Learned estimates of DFT results for materials that may not exist

Calculations on neutral V_Bi in Cu₄BiTe₅ (space group Immm) (Bi-rich) with ML-r2SCAN+rVV10 yield a formation energy of 0.75 eV.
With ML-r2SCAN+rVV10, we obtain for Cu₂KRb₃As₂ (space group Pm) a hole mass of 2.94 m_e.
Calculations on amorphous Ti91S9 oxide with ML-r2SCAN+rVV10 (remark: a learned potential made the glass) yield a Young's modulus of 108 GPa.
Calculations on CuBa₂RbAs₂ (space group P6̄m2) with ML-HSE06 yield a predicted band gap of 0.92 eV.
With ML-r2SCAN+rVV10 with HSE06 band edges, we obtain for Sᵢ in Pb₂Sb₂S₅ (space group Pnma) (at the chemical potential limit most favorable to the defect) (remark: further charges may be stable) a formation energy with Fermi level in mid gap of 0.80 eV.
With an ML model of a dielectric-dependent hybrid+SOC, we obtain for the β-Al₁.₂₅In₀.₂₅Ga₀.₅O₃/β-Al₁.₂₅In₀.₅Ga₀.₂₅O₃ heterojunction (substrate: β-AlGaO₃(010)) (remark: this method failed a lab check) an electron barrier from the first layer into the second of -0.43 eV.
With ML-DD-RSH-CAM, we obtain for F_Se in PdRbPSe₄ (space group I4/mcm) (remark: further charges may be stable) a transition level above valence band (+1/0) of 1.66 eV.
With ML-r2SCAN, we obtain for Co₂Ta₄N (space group Fd3̄m) (remark: without LO-TO splitting) a highest zone-center phonon of 594 cm⁻¹.
Calculations on Tl(0001)/PbWO₄(001) with ML-r2SCAN+rVV10 (remark: this method failed a lab check) yield a work of separation of 0.39 J/m².
Calculations on the (001) facet of CrMoC₂ (space group Pmm2) with ML-r2SCAN yield a surface energy of 3.25 J/m².
With ML-r2SCAN, we obtain for a-Si₁₉.₇Mg₉.₅La₈.₇O₆₂ (remark: a learned potential made the glass) a formation energy of -3.15 eV/atom.
With an ML model of a learned potential, we obtain for amorphous As76Ti24 oxide a density of 3.68 g/cm³.
With ML-r2SCAN+rVV10 with HSE06 band edges, we obtain for a Fm3̄m K₂S(111)/Pm3̄m BaSnO₃(110) junction, lattice match 2 a valence offset (film less substrate) of 2.41 eV.
With ML-r2SCAN+rVV10, we obtain for the (10-12) surface of Pb2La8N7 (space group P63/mmc) a surface energy of 1.05 J/m².
With ML-r2SCAN and HSE06, we obtain for Ga₂PbO₄ (space group Ama2) a static dielectric constant of 17.4.
With ML-r2SCAN, we obtain for Pt₅Pd₃ (space group P4/mmm) a formation energy of -0.03 eV per atom.
With ML-r2SCAN, we obtain for TaAlO₄ (space group Cmce) a formation energy of -3.13 eV per atom.
With ML-r2SCAN+rVV10 with HSE06 band edges, we obtain for R3̄m Bi₂Te₃(0001) with a Fd3̄m YIr₂(100) overlayer (remark: this method failed a lab check) an electron barrier of -0.41 eV.
Calculations on In₂Mg₃Se₆ (space group R3) (temperature: 300) with ML-r2SCAN yield a mean lattice thermal conductivity with one isotope of each element at 300 K by the Boltzmann equation in r2SCAN of 3.6 W/(m K).
With ML-r2SCAN+rVV10 with HSE06 band edges, we obtain for P42/mnm TiO2(101) on R3m KBrO3(11-20) a valence offset (film less substrate) of 1.16 eV.
Calculations on V(110)/YAlO₃(100) with ML-r2SCAN+rVV10 with HSE06 band edges yield an electron barrier of 2.53 eV.
Calculations on P4̄m2 AlInP₂(100) [zincblende (110)] with a Pm3̄m YAg(111) overlayer with ML-r2SCAN+rVV10 with HSE06 band edges (remark: this method failed a lab check) yield an electron barrier of 0.97 eV.
Calculations on dilute-limit Cu incorporation in Bi (space group R3̄m) with ML-r2SCAN+rVV10 yield a heat of solution from its element of 1.65 eV.
Calculations on a single Ra ↔ Hg site swap in Hg₄Sn₃Ra (space group P3̄1c) (charge: 0) with ML-r2SCAN yield an energy to exchange two nearby atoms of 1.62 eV.
Calculations on the single-layer WSSe (S side down)/Mo(111) interface with ML-r2SCAN+rVV10 with HSE06 band edges (remark: this method failed a lab check) yield an electron barrier of 0.65 eV.
Calculations on Fm-3m PrH2(111) on Fd-3m La2Zr2O7(110) with ML-r2SCAN+rVV10 (remark: this method failed a lab check) yield a work of separation of 0.80 J/m².
With ML-r2SCAN, we obtain for Sn₂ZnRhPr (space group P4/nmm) a plasma frequency of 4.36 eV.
With ML-r2SCAN, we obtain for RhSr₂H₆ (space group Fm3̄m) a formation energy of -0.65 eV per atom.
Calculations on the (111) facet of V₄Mn₃Sr₃O₁₆ (space group C222₁) with ML-r2SCAN+U yield a surface energy of 0.83 J/m².
With ML-r2SCAN, we obtain for Cr₇Ba₂₄TeO₄₈ (space group Cm) a shear modulus of 19.0 GPa.
With ML-r2SCAN, we obtain for the (100) facet of body-centered cubic Mo a work function of 3.62 eV.
With ML-r2SCAN+rVV10, we obtain for Ni₃Zn₆Mg₂La₃S₁₁ (space group P2₁) (temperature: 300) a mean lattice thermal conductivity with one isotope of each element at 300 K by the Boltzmann equation in r2SCAN of 1.70 W/(m K).